amorphous 57.1In<sub>2</sub>O<sub>3</sub>–10.9Ga<sub>2</sub>O<sub>3</sub>–20.2ZnO–11.8SnO<sub>2</sub> (mol%) | ML-r2SCAN meta-GGA (remark: a learned potential made the glass) | static relative permittivity: 15.4
Sr<sub>3</sub>MgSnSe<sub>7</sub> (P6<sub>3</sub>, No. 173), Li atom occupying a Sr lattice site | ML-r²SCAN+rVV10 with HSE06 band edges (remark: further charges may be stable) | E(0/-) - E<sub>VBM</sub>: 0.55 eV
junction between ZnO and Ga<sub>0.75</sub>In<sub>0.25</sub>N grown on Al<sub>0.0625</sub>Ga<sub>0.9375</sub>N(0001) | ML-HSE06+SOC (remark: this method failed a lab check) | conduction band discontinuity ΔE<sub>c</sub> (positive if higher in In<sub>0.25</sub>Ga<sub>0.75</sub>N): -0.32 eV
amorphous 90.7TiO<sub>2</sub>–9.3Ta<sub>2</sub>O<sub>5</sub> (mol%) | ML-r2SCAN meta-GGA (remark: a learned potential made the glass) | energy of formation per atom: -2.66 eV per atom
a-Ge<sub>48</sub>As<sub>35</sub>Si<sub>17</sub> | ML-r²SCAN with HSE06's shift (remark: a learned potential made the glass; this method failed a lab check) | estimated Tauc bandgap E<sub>g</sub>: 0.73 eV
Ca4SeS3 (P4/mmm), (110) surface, from the bulk band edges | ML-HSE06 hybrid DFT | ionization potential: 5.30 eV
NiFe8 (Aem2), (100) surface | ML-r2SCAN meta-GGA | work function Φ: 4.03 eV
Cd<sub>2</sub>Si<sub>2</sub>BiSbS<sub>8</sub>(001) (P2<sub>1</sub>/c, No. 14) | ML-r²SCAN+D4 | ionization potential: 6.05 eV
Cu(111) on Mg2SiO4(100) (olivine structure) | ML-r²SCAN+rVV10 with HSE06 band edges | E<sub>c</sub> − E<sub>F</sub> at the interface: 3.59 eV
Y<sub>4</sub>Rh<sub>3</sub>Sn (P4/mmm, No. 123) | ML-r2SCAN meta-GGA | estimated E<sub>g</sub>: 0.00 eV
In0.4375Ga0.5625As/Al0.375Ga0.625As0.8125P0.125Sb0.0625 on GaAs(001) | ML-HSE06+SOC (remark: this method failed a lab check) | conduction band discontinuity ΔE<sub>c</sub> (positive if higher in Al<sub>0.375</sub>Ga<sub>0.625</sub>As<sub>0.8125</sub>P<sub>0.125</sub>Sb<sub>0.0625</sub>): 0.68 eV
a-SiO<sub>2</sub>/a-HfO<sub>2</sub> heterostructure with a ternary oxide interlayer of 75 cation% Te and 25 cation% Y | ML-r2SCAN meta-GGA (remark: a learned potential made the glass; this method failed a lab check; the HfO2 is largely crystalline) | ΔV<sub>th</sub>: -0.692 V
NaSn<sub>2</sub>Sb<sub>2</sub> (R3m, No. 160) | ML-r²SCAN+rVV10 | enthalpy of formation: -0.18 eV per atom
amorphous 81SiO<sub>2</sub>–16.7La<sub>2</sub>O<sub>3</sub>–2.4Ta<sub>2</sub>O<sub>5</sub> (mol%) | an ML model of a learned potential | density: 3.65 g/cm³
Mn<sub>2</sub>Pd<sub>4</sub>AlIr(01-12) (R-3m, No. 166) | ML-r2SCAN meta-GGA | work function Φ: 4.52 eV
Pr2Al10Cu5Si2 (P63/mmc) | ML-r2SCAN meta-GGA | average linear thermal expansion coefficient at 300 K: 12.5 ×10⁻⁶ K⁻¹
a-Al<sub>0.37</sub>Y<sub>0.37</sub>Si<sub>0.26</sub>O<sub>0.974</sub>N<sub>0.437</sub> | ML-r2SCAN meta-GGA (remark: a learned potential made the glass) | static relative permittivity: 12.5
CaSiO3 (P-1), Si and Ca on each other's sites, charge: 0 | ML-r2SCAN meta-GGA | energy required to interchange two atoms on nearby lattice sites: 4.82 eV
a-Te<sub>0.38</sub>Si<sub>0.35</sub>Zr<sub>0.27</sub>O<sub>1.797</sub>N<sub>0.135</sub> | ML-r2SCAN meta-GGA (remark: a learned potential made the glass) | static relative permittivity: 12.4
NiGe(001) (Pnma)/CdTe(110) (F-43m) Schottky contact | ML-r²SCAN+rVV10 with HSE06 band edges (remark: this method failed a lab check) | E<sub>c</sub> − E<sub>F</sub> at the interface: 0.32 eV
CuFeO2 (C2/m), (100) surface | ML-r²SCAN+U | ionization potential: 5.29 eV
Sc2Co3Ge (P63/mmc) | ML-r2SCAN meta-GGA | bulk modulus K: 131 GPa
junction between Al<sub>0.1875</sub>Ga<sub>0.8125</sub>As<sub>0.3125</sub>P<sub>0.6875</sub> and AlP<sub>0.9375</sub>As<sub>0.0625</sub> grown on GaAs<sub>0.125</sub>P<sub>0.875</sub>(001) | ML-HSE06+SOC (remark: this method failed a lab check) | valence band discontinuity ΔE<sub>v</sub> (positive if higher in Al<sub>0.1875</sub>Ga<sub>0.8125</sub>As<sub>0.3125</sub>P<sub>0.6875</sub>): 0.68 eV
Pd2As on Si(111), with segregated La | ML-r2SCAN meta-GGA | specific interfacial energy: -0.69 J m⁻²